MgNi₄As₂(211) surface in P4₂/mnm
functional: an ML model of the study of adsorption in HSE06+D4 (starting from r2SCAN's structures)
adsorption energy of H by HSE06+D4: -0.8 eV